| Formula | Space group | Theory | Conduction-band effective mass [m_e] |
|---|---|---|---|
| GaCrS3 | Pnma, no. 62 | ML-r2SCAN+rVV10 | 3 |
| RbC4O3N2H4I | P2_1/c, no. 14 | ML-DFT (r2SCAN) | 8 |
| Na2BiCrF8 | Cmmm, no. 65 | ML-r2SCAN+U | 2.4 |
| Sr2GeW2O8 | Pnma | ML-DFT (r2SCAN) | 2.3 |
| Zn2HfGeO6 | R3, no. 146 | ML-r2SCAN+rVV10 | 0.3 |
| BiGeTaO6 | P312, no. 149 | ML-DFT (r2SCAN) | 0.6 |
| SrMn2O8 | P-3m1, no. 164 | ML-r2SCAN+rVV10 | 3 |
| Hf3O4F2 | P2_1, no. 4 | ML-r2SCAN+U | 2.0 |
| K2TeS4 | C2/m, no. 12 | ML-r2SCAN+rVV10 | 0.8 |
| CaSi2S5 | I-42d, no. 122 | ML-r2SCAN+rVV10 | 1.1 |
| CsMgAlS3 | C222_1, no. 20 | ML-r2SCAN+rVV10 | 0.4 |
| Cs3Ga3SiO8 | Pbca, no. 61 | ML-DFT (r2SCAN) | 0.4 |
| Fr6Cs4Cd5I8Cl12 | Cm, no. 8 | ML-r2SCAN+U+rVV10 | 0.4 |
| Tl2Np2US6 | C2/m, no. 12 | ML-r2SCAN+rVV10 | 4 |
| V3As2PO12 | C2/m, no. 12 | ML-DFT (r2SCAN) | 5 |
| Ni2Mg(SO4)2·6H2O | P2_1/c, no. 14 | ML-DFT (r2SCAN) | 29 |